Mg3AlN3(011) [P21/c, No. 14]
functional: an ML model of the study of adsorption in HSE06+D4 (starting from r2SCAN+rVV10's structures)
ΔE_ads of S (HSE06-D4): -1.74 eV

interface of GaAs with Zn0.625Cd0.375Se, coherently strained to (001)-oriented InAs0.6875Sb0.3125
functional: ML-HSE06 + spin-orbit coupling
remark: this method failed a lab check
conduction band offset of the second layer with respect to the first layer: 0.38 eV

CaMg5As4 [P-3m1, No. 164]
functional: ML-r²SCAN
heat of formation: -0.94 eV/atom

TaW3N6(10-13) [P63/mcm, No. 193]
functional: ML-r²SCAN
γ_surf: 2.33 J/m^2